These calculated values have been blurred a little, so none is exact

We ran approximate HSE06 on Ag migration by the interstitial mechanism in TiO2 [P42/mnm] (rutile, charge +2, unpaired electrons: 1) (remark: The test that the top is a first-order saddle didn't settle) and found that its migration energy (along [0 0 1]) is 0.16 eV.